Surrogate-model predictions

* BeO (space group P63mc), migration of interstitial Pt, wurtzite, charge 0: estimated HSE06 migration energy 0.99 eV
* monoclinic HfO2, nearest-neighbor pair of a copper atom at an interstitial site and cadmium replacing a hafnium atom: ML-HSE06 pair binding energy (Cd_Hf(-2) + Cu_i(-1) → Cd_Hf–Cu_i(-3)) 0.17 eV
* Al2O3 (space group R-3c), Zn atom at an interstitial site carrying total charge 0, corundum: estimated r2SCAN rate-limiting migration barrier 1.32 eV
* 4H-SiC (space group P63mc), Ga on Si's site next to vanadium (V, which isn't a vacancy) on Si's site: ML-predicted hybrid DFT (HSE06) association energy (energy released on pairing) for (Ga(Si)-vanadium(Si))[2−] from Ga(Si)[−] + vanadium(Si)[−] -0.48 eV
* β-Si3N4, substitutional Ga on the N site in the first coordination shell of a single Si vacancy: estimated HSE06 (remark: shallow levels aren't counted) transition level below conduction band (-3/-4) 0.83 eV
* zinc-blende CdTe, Ga on Te's site next to La on Cd's site: ML-HSE06 binding energy (attraction positive) for Ga_Te(-1) + La_Cd(+1) → Ga_Te–La_Cd(0) 0.65 eV
* beta-Ga2O3, complex of Nb on the Ga sublattice and a single Ti atom replacing Ga at nearest-neighbour separation: ML-estimated HSE06 (remark: shallow levels aren't counted) ε(+2/+1) − E_V 3.09 eV
* TiO2, diffusing Co interstitials carrying total charge +2, anatase: ML-predicted r2SCAN migration barrier 0.83 eV
* BN (space group P63/mmc), Se in interstitial configuration, q = 0, hexagonal: estimated r2SCAN migration barrier 0.14 eV
* silicon, nearest-neighbour configuration of interstitial Li and one Cl atom in place of a host Si atom: ML-estimated HSE06 binding energy of the pair in charge state 0 1.04 eV
* GaN, F atom at an interstitial site carrying total charge +1, wurtzite: estimated HSE06 kinetic barrier to long-range diffusion 2.16 eV
* tetragonal SrTiO3, nearest-neighbour pair of the Ta-on-Ti substitution and N on the O sublattice: surrogate HSE06 binding energy (positive if they attract) (between neutral defects) 1.92 eV
* 2H-MoS2 (space group P63/mmc), nearest-neighbor pair of a Ni atom at an interstitial site and C replacing a S atom: ML-HSE06 binding energy with the Fermi level at the valence band's top 0.71 eV
* monoclinic ZrO2, O monovacancy and the I_O substitutional defect on neighbouring sites: ML-HSE06 binding energy (positive if they attract) (I_O(-1) + v_O(-1) → I_O–v_O(-2)) 0.92 eV
* zinc-blende InP (space group F-43m), complex of As at an In site and Fe substituting for In: surrogate HSE06 (remark: shallow levels aren't counted) thermodynamic charge transition level (+2/+1) from the valence band 0.15 eV
* bixbyite In2O3 (space group Ia-3), nearest-neighbor pair of a F_O substitution and a Ca_In substitution: ML-HSE06 binding energy evaluated at the host's own trapped hole's level 0.21 eV
* bixbyite Y2O3, Ge on the Y sublattice immediately neighbouring the B-on-Y substitution: ML-predicted HSE06 (remark: shallow levels aren't counted) transition level below conduction band (+3/+2) 5.13 eV
* wurtzite AlN, pair made of an yttrium-for-aluminum substitution and vanadium in an interstitial position: estimated HSE06 (remark: shallow levels aren't counted) trap level Et − Ev (0/+1) 4.1 eV
* rutile SnO2, La on Sn's site next to interstitial Ni: surrogate HSE06 (remark: shallow levels aren't counted) thermodynamic charge transition level (+2/+1) from the valence band 0.5 eV
* α-CaF2, nearest-neighbor pair of a Mg atom occupying a Ca site and B on the Ca site: estimated HSE06 (remark: shallow levels aren't counted) ε(-2/-3) − E_V 9.2 eV
* CuAu-I ordered InGaAs2 (space group P-4m2), nearest-neighbor pair of a Te_As substitution and substitutional aluminum on the indium sublattice, an ordered alloy: surrogate HSE06 binding energy, neutral complex from neutral partners -0.04 eV
* HfZrO4 (space group Pc), F_O-C_i pair, an ordered alloy: estimated HSE06 binding energy (Fermi level at mid-gap) -0.58 eV
* ZrSiO4 (space group I41/amd), Bi(i), q = +1, zircon-type: surrogate r2SCAN diffusion barrier 0.43 eV
* wurtzite ZnO (space group P63mc), one Cl atom in an interstitial position as a nearest neighbour of Cu at an interstitial site: ML-estimated HSE06 reaction energy gain for Cl_i(+1) + Cu_i(+1) → Cl_i–Cu_i(+2) -0.23 eV
* zinc-blende GaAs, nearest-neighbour configuration of Ga at a site normally held by As and Ca at a site normally held by Ga: surrogate HSE06 (remark: shallow levels aren't counted) ε(0/-1) above the valence band maximum 0.55 eV
* ZnS (space group F-43m), Co migration by the interstitial mechanism, zinc-blende, charge 0: estimated r2SCAN rate-limiting migration barrier 0.45 eV
* SiO2 (space group P3221), Bi_i in the +3 charge state, α-quartz: ML-estimated r2SCAN hopping barrier for long-range diffusion 0.71 eV
* rhombohedral perovskite LaAlO3, F on O's site next to Ti on Al's site: ML-predicted HSE06 equilibrium binding energy at the valence band's top -0.14 eV